# Surrogate-model predictions for possibly hypothetical materials (not calculations)

Crystal & Theory & Remark & Result \\
\hline
amorphous Ge27Ga15S58 & ML-r2SCAN+D3 & a learned potential made the glass & formation energy -0.40 eV/atom \\
amorphous La92Hf8 oxynitride with 10% N & ML-r2SCAN with HSE06's shift & a learned potential made the glass; this method failed a lab check & estimated Tauc gap 3.42 eV \\